Output of a DFT surrogate for real and hypothetical materials (not calculations).

FeCo2Al/4H-SiC(000-1) stack by ML-r2SCAN with HSE06 band edges (remark: this method failed a lab check) -> hole barrier height 1.72 eV